Estimates, from a fitted model

Columns: ML-estimated Debye temperature [kelvin]; ML-estimated bulk modulus [GPa]; ML-estimated Young's modulus [gigapascals]; ML-estimated maximum zone-centre phonon frequency [cm-1]; ML-estimated formation enthalpy [eV/atom]
hexagonal EuAl$_{9}$Co$_{1.84}$Ni$_{0.16}$ (No. 191) 440 89 148 410 -0.39
BMo3 550 298 394 520 -0.26
Fe$_{4}$Pr$_{0.7565}$Sb$_{12.02}$Tm$_{0.1335}$ 300 89 133 260 -0.21
Ta$_{0.93}$Zr$_{0.07}$ 260 191 175 200 -0.03
K$_{6}$Ga$_{8}$Co$_{3}$Pb$_{2}$S$_{20}$ 240 32.9 41.5 410 -1.01
Ba$_{0.59}$Sr$_{0.41}$FePO 330 72 105 540 -1.73
Sr2Ti2Sb2OI2 180 39.5 58 490 -1.64
cubic AsV$_{2}$Ga$_{20}$ (No. 227) 270 75 93 300 -0.15
Ca$_{3}$MnBi$_{5}$ 150 42.0 46.1 200 -0.64
PrVCo$_{11}$ 360 145 163 330 -0.06
Dy2GeO5 380 102 140 840 -3.26
S$_{2}$K 210 16.0 20.4 520 -0.80
LuAsS$_{4}$ 240 42.2 47.7 430 -0.95
SrNi$_{5}$P$_{3}$ 400 140 178 390 -0.75
KAl$_{0.97}$Ga$_{0.03}$Ge 260 32.8 48.4 360 -0.30
LaFePO$_{0.9}$F$_{0.1}$ 360 99 131 520 -2.14